Formula & Space group & Case & Functional & Solution enthalpy referenced to the pure solute element [eV] \\
\hline
Ru & P63/mmc & dilute Pt solute & ML-r2SCAN & 0.10 \\
Ir & I$\bar{4}$3m & dilute Al impurity & ML-r2SCAN & -1.78 \\
W & Im$\bar{3}$m & dilute S impurity & ML-r2SCAN & 2.77 \\
In & I41/amd & dilute Mo solute & ML-r2SCAN & 2.12 \\
Te & R-3m & dilute Si solute & ML-r2SCAN+rVV10 & 0.34 \\
Mn & P6$_{3}$/mmc & dilute Ag impurity & ML-r2SCAN & 0.45 \\
Pd & Fm-3m & dilute Pt solute & ML-r2SCAN & -0.10 \\